# Learned estimates of DFT results (not calculations)

| Formula | Space group | Functional | Electron-phonon resistivity at 300 K [uOhm cm] |
|---|---|---|---|
| magnesium scandium niobium nitride MgSc6Nb9N16 | #123 | ML-r2SCAN | 43 |
| calcium iron molybdenum oxide Ca2FeMoO6 | #6 | ML-r2SCAN | 91 |